A fitted model's guesses for known or invented materials:

ML-r2SCAN meta-GGA gives Ce2B2N [P-6m2] an electron-phonon resistivity at 300 K of 57 micro-ohm cm.
ML-r2SCAN meta-GGA gives a (001) slab of MgSbCo [P4/nmm, tetragonal] a surface energy γ of 0.56 J m⁻².
ML-r2SCAN meta-GGA gives a dilute Si solute in Cu [Fm-3m] a heat of solution ΔH_sol from the pure element of -0.22 eV.
ML-r2SCAN meta-GGA predicts that the (01-15) surface of BaBe7Al12O24Se2 [R3m] has an ionization potential (IP) of 5.06 eV.
ML-HSE06 + SOC predicts that GaSb/CdSe0.5625Te0.4375 on InAs0.375Sb0.625(001) (remark: this method failed a lab check) has a conduction-band edge of the second layer above that of the first layer of -0.11 eV.
ML-r2SCAN meta-GGA predicts that a neutral Cu vacancy in Ru3CuGa4 [Pmmm] (Cu-rich) has a ΔE_f of 0.50 eV.
ML-r2SCAN meta-GGA gives La₃HfN₄ [Cmmm, orthorhombic] (remark: without LO-TO splitting) a highest Γ-point phonon frequency of 537 cm^-1.
ML-r2SCAN meta-GGA predicts that a crystalline TiHfC₂/Al₂O₃ gate stack, interfacial oxygen 4.5 nm⁻² (remark: a learned potential made the glass) has a W_sep (unrelaxed) of 2.93 J m⁻².
ML-r2SCAN meta-GGA gives amorphous Nb₀.₇₃Si₀.₂Ti₀.₀₇O₂.₃₆₅ (remark: a learned potential made the glass) a static dielectric constant of 17.4.
ML-r²SCAN+rVV10 with HSE06 band edges predicts that F-43m GaP(110) on Cmcm InVO4(011) has a valence-band edge of the film above that of the substrate of 2.78 eV.
ML-r²SCAN+rVV10 gives ML MoS₂ supported on Cu(110) a W_ad (unrelaxed) of 1.13 J m⁻².
ML-HSE06 hybrid DFT gives amorphous Se51Y41Ti8 oxide (remark: a learned potential made the glass) an estimated E_g including tail states of 4.44 eV.